Sr$_{2}$InRuO$_{6}$(012) (space group P2$_{1}$/c) was studied in ML-r2SCAN meta-GGA, where its surface energy σ equals 1.35 J m-2.
Within ML-r2SCAN meta-GGA, GdCuGa(11-21) (space group P-62m) is found to have a surface energy σ of 1.28 J m-2.
The (21-31) surface of In3GdO6 (space group R-3) was studied in ML-r2SCAN+rVV10, where its surface energy σ equals 1.39 J m-2.
The (310) surface of MnVSe4 (space group C2/m) was studied in ML-r2SCAN+rVV10, where its surface energy σ equals 0.34 J m-2.